Surrogate-model predictions

Within ML-estimated r2SCAN+rVV10, tetragonal PbTiO3(100) on top of tetragonal Dy2O2Te(103) is found to have a work of separation of 1.7 J/m².